crystal; symmetry; method; m_h* [m_0]
Bi3CaTe3O12F5; Amm2, no. 38; ML-r2SCAN; 2.93